{"formula": "Co-La-Zn-Al compound CoLa4Zn2Al8", "sg": "I4/m, tetragonal", "xc": "ML-DFT-PBEsol", "formation energy [eV per atom]": -0.43}
{"formula": "ZnAs2 (zinc diarsenide)", "sg": "P4_32_12, tetragonal", "case": "carbon substituting for arsenic (C_As)", "xc": "ML-r²SCAN with HSE06 band edges", "remark": "further charges may be stable", "transition level above valence band (0/-1) [eV]": 0.16}
{"formula": "C2/c SrGa4O7(110) with an I4_1md NbAs(101) overlayer, lattice match 3", "xc": "ML-r²SCAN+rVV10 with HSE06 band edges", "remark": "this method failed a lab check", "electron barrier [eV]": 0.54}
{"formula": "Fm-3m PbSe(111) on top of Pcca BiGaO3(100), lattice match 2", "xc": "ML-r²SCAN+rVV10 with HSE06 band edges", "valence offset (film less substrate) [eV]": 2.47}
{"formula": "amorphous SiO2/HfO2 with an oxide layer of 50% Mo and 50% Pr", "xc": "ML-DFT (r2SCAN)", "remark": "a learned potential made the glass; this method failed a lab check; the HfO2 is largely crystalline", "threshold shift [V]": -0.401}
{"formula": "platinum indium selenide PtIn2Se4", "sg": "P-31m, trigonal", "xc": "ML-hybrid DFT (HSE06)", "estimated band gap [eV]": 0.73}
{"formula": "C4H8Br2N4(10-3)", "sg": "P2_1/c, monoclinic", "case": "from the bulk band edges", "xc": "ML-DFT (r2SCAN)", "ionization energy [eV]": 6.53}
{"formula": "Mg-Pd compound MgPd", "sg": "Cmcm, orthorhombic", "xc": "ML-PBEsol + SOC", "phonon-limited resistivity at 300 K [μΩ cm]": 5.6}
{"formula": "P212121 Ag2GeO3(001) on F-43m InP(110)", "xc": "ML-r²SCAN+rVV10 with HSE06 band edges", "valence offset (film less substrate) [eV]": -0.48}
{"formula": "amorphous As53Ge4Se43", "xc": "ML-r²SCAN+D3", "remark": "a learned potential made the glass", "formation energy [eV/atom]": 0.01}
{"formula": "Ba4Pd", "sg": "P2/m", "xc": "ML-DFT (r2SCAN)", "remark": "without LO-TO splitting", "highest zone-center phonon [cm⁻¹]": 116}
{"formula": "melt-quenched amorphous SiLuYOx (Si:Lu:Y = 75:19:6)", "xc": "ML-DFT (r2SCAN)", "remark": "a learned potential made the glass", "formation energy [eV/atom]": -3.02}
{"formula": "melt-quenched amorphous aluminum tantalum oxide (Ta/(Al+Ta) = 0.15)", "xc": "an ML model of a learned potential", "density [g/cm³]": 4.02}
{"formula": "LuP2O6", "sg": "P-1, triclinic", "case": "T/K = 300", "xc": "ML-r²SCAN+U", "isotopically pure lattice thermal conductivity [W/(m K)]": 2.96}
{"formula": "lanthanum tantalum carbide LaTa2C3", "sg": "P4/mmm, tetragonal", "case": "(110) face", "xc": "ML-DFT (r2SCAN)", "adsorption energy of F by r2SCAN [eV]": -2.18}
{"formula": "HfO2 with a RuBa metal gate", "xc": "ML-DFT (r2SCAN)", "remark": "a learned potential made the glass", "unrelaxed work of separation [J/m²]": 2.07}
{"formula": "Ia-3 Lu2O3(100) on top of Fm-3m BaSe(100)", "xc": "ML-r²SCAN+rVV10 with HSE06 band edges", "valence offset (film less substrate) [eV]": -1.86}
{"formula": "RhSbSe", "sg": "P2_13, cubic", "case": "antimony vacancy (V_Sb)", "xc": "ML-r²SCAN with HSE06 band edges", "remark": "further charges may be stable", "transition level above valence band (0/-1) [eV]": 0.77}
{"formula": "melt-quenched amorphous Sb–Te–S (39 at.% Sb, 23 at.% Te and 38 at.% S)", "xc": "ML-r²SCAN with HSE06's shift", "remark": "a learned potential made the glass; this method failed a lab check", "estimated Tauc gap [eV]": 1.14}
{"formula": "Ca4In2TaSbN8", "sg": "Pm, monoclinic", "xc": "ML-DFT (r2SCAN)", "estimated band gap [eV]": 1.68}
{"formula": "Cd2MgSe3", "sg": "Imm2", "case": "Se on Mg's site", "xc": "ML-DD-RSH-CAM", "remark": "further charges may be stable", "transition level above valence band (0/-1) [eV]": 2.28}
{"formula": "Rb2Mg2S3", "sg": "C2/m", "xc": "ML-r²SCAN+rVV10", "estimated band gap [eV]": 2.95}
{"formula": "(H3O)NO3 (oxonium nitrate)", "sg": "R3c, rhombohedral", "xc": "ML-r²SCAN+rVV10", "bulk modulus [GPa]": 17.4}
{"formula": "VRh3/6H-SiC(0001)", "xc": "ML-r²SCAN with HSE06 band edges", "remark": "this method failed a lab check", "electron barrier [eV]": 1.55}
{"formula": "junction between AlAs1−xPx (x = 0.125) and InxAl1−xP (x = 0.6875) grown on GaAs(001)", "xc": "ML-HSE06 + SOC", "remark": "this method failed a lab check", "electron barrier from the first layer into the second [eV]": 0.19}
{"formula": "Ge/Al0.625Ga0.375As0.25Sb0.75 on GaAs(001)", "xc": "ML-HSE06 + SOC", "remark": "this method failed a lab check", "electron barrier from the first layer into the second [eV]": 0.00}
{"formula": "HfZnAsN", "sg": "Pmmn, orthorhombic", "xc": "ML-DFT (r2SCAN)", "estimated band gap [eV]": 0.47}
{"formula": "HfTa2ReOsB2", "sg": "Amm2", "case": "(001) surface", "xc": "ML-DFT (r2SCAN)", "surface energy [J/m²]": 3.43}
{"formula": "copper rhenium chloride Cu2ReCl6", "sg": "P2_1/c, monoclinic", "xc": "ML-r²SCAN+rVV10", "hole mass [m_e]": 6.6}
{"formula": "junction between In0.4375Al0.375Ga0.1875P and Si1−xGex (x = 0.0625) grown on Ge(001)", "xc": "ML-HSE06 + SOC", "remark": "this method failed a lab check", "hole barrier from the first layer into the second [eV]": -0.55}
{"formula": "strontium technetium telluride Sr3TcTe6", "sg": "P2_1/c, monoclinic", "xc": "ML-DFT (r2SCAN)", "formation energy [eV per atom]": -1.18}
{"formula": "Hf2Co2Pt2InAl", "sg": "P-4m2, tetragonal", "xc": "ML-DFT (r2SCAN)", "shear modulus [GPa]": 75}